| formula | symmetry | system | functional | result |
|---|---|---|---|---|
| high-pressure (VO)2P2O7 | - | temperature: 300 K | ML-DFT (r2SCAN) | isotopically pure lattice thermal conductivity 7.1 W/(m·K) |
| Ca4TiN4 | P-1, No. 2 | temperature: 300 | ML-DFT (r2SCAN) | lattice contribution to the thermal conductivity at 300 K (directional average, single isotope per element, r2SCAN + BTE) 5.1 W/(m·K) |
| Cu2B2SeS3 | C2, No. 5 | temperature: 300 K | ML-DFT (r2SCAN) | isotopically pure lattice thermal conductivity 8.9 W/(m·K) |
| RbYMgZnCdTe5 | P-1, No. 2 | temperature: 300 K | ML-r2SCAN+rVV10 | isotopically pure lattice thermal conductivity 0.69 W/(m·K) |
| NaLiP2O6 | Pm, No. 6 | - | ML-DFT (r2SCAN) | lattice contribution to the thermal conductivity at 300 K (directional average, single isotope per element, r2SCAN + BTE) 1.75 W/(m·K) |
| LiCrTe2O8 | C2/c, No. 15 | temperature: 300 K | ML-r2SCAN+U | isotopically pure lattice thermal conductivity 8.3 W/(m·K) |
| Hg2Ge5BAu2S12 | P-1, No. 2 | - | ML-DFT (r2SCAN) | lattice contribution to the thermal conductivity at 300 K (directional average, single isotope per element, r2SCAN + BTE) 0.56 W/(m·K) |
| Sr2CaO3 | P-3m1, No. 164 | temperature: 300 K | ML-r2SCAN+rVV10 | isotopically pure lattice thermal conductivity 8.1 W/(m·K) |
| MgZnCd2Te4 | I-4, No. 82 | - | ML-r2SCAN+rVV10 | lattice contribution to the thermal conductivity at 300 K (directional average, single isotope per element, r2SCAN + BTE) 4.9 W/(m·K) |
| Ba7I2F12 | I4/mmm, No. 139 | temperature: 300 K | ML-DFT (r2SCAN) | isotopically pure lattice thermal conductivity 1.70 W/(m·K) |
| CaGeSb2 | I-42d, No. 122 | temperature: 300 | ML-r2SCAN+rVV10 | lattice contribution to the thermal conductivity at 300 K (directional average, single isotope per element, r2SCAN + BTE) 0.57 W/(m·K) |
| NaYCr2O8 | C2/m, No. 12 | temperature: 300 K | ML-DFT (r2SCAN) | isotopically pure lattice thermal conductivity 1.48 W/(m·K) |
| Sr3Nd2Te2Se3O | I4/m, No. 87 | temperature: 300 K | ML-r2SCAN+rVV10 | isotopically pure lattice thermal conductivity 1.89 W/(m·K) |
| BaHg3ZnTe5 | P213, No. 198 | - | ML-r2SCAN+rVV10 | lattice contribution to the thermal conductivity at 300 K (directional average, single isotope per element, r2SCAN + BTE) 0.273 W/(m·K) |
| CdAl2SiP4 | I-42m, No. 121 | temperature: 300 | ML-r2SCAN+rVV10 | lattice contribution to the thermal conductivity at 300 K (directional average, single isotope per element, r2SCAN + BTE) 22.3 W/(m·K) |
| Mg2Cr3TiS8 | R-3m, No. 166 | temperature: 300 | ML-DFT (r2SCAN) | lattice contribution to the thermal conductivity at 300 K (directional average, single isotope per element, r2SCAN + BTE) 11.9 W/(m·K) |
| LaScGa6S12 | P21 | at 300 K | ML-DFT (r2SCAN) | isotopically pure lattice thermal conductivity 1.58 W/(m·K) |
| Ra3ZrF10 | Cmcm, No. 63 | temperature: 300 K | ML-DFT (r2SCAN) | isotopically pure lattice thermal conductivity 0.93 W/(m·K) |
| Cs5K6Zn2Sb4P7 | P-1, No. 2 | - | ML-DFT (r2SCAN) | lattice contribution to the thermal conductivity at 300 K (directional average, single isotope per element, r2SCAN + BTE) 0.34 W/(m·K) |
| YPdSb | F-43m, No. 216 | - | ML-r2SCAN+rVV10 | lattice contribution to the thermal conductivity at 300 K (directional average, single isotope per element, r2SCAN + BTE) 7.4 W/(m·K) |
| PdRhGeO6 | P42nm, No. 102 | temperature: 300 | ML-DFT (r2SCAN) | lattice contribution to the thermal conductivity at 300 K (directional average, single isotope per element, r2SCAN + BTE) 35 W/(m·K) |
| LiCu2VSe4 | P-42m, No. 111 | temperature: 300 | ML-DFT (r2SCAN) | lattice contribution to the thermal conductivity at 300 K (directional average, single isotope per element, r2SCAN + BTE) 5.7 W/(m·K) |
| NaNO3 | Pnma, No. 62 | temperature: 300 K | ML-DFT (r2SCAN) | isotopically pure lattice thermal conductivity 1.26 W/(m·K) |
| BaSrGd4O8 | Pmc21, No. 26 | - | ML-DFT (r2SCAN) | lattice contribution to the thermal conductivity at 300 K (directional average, single isotope per element, r2SCAN + BTE) 2.75 W/(m·K) |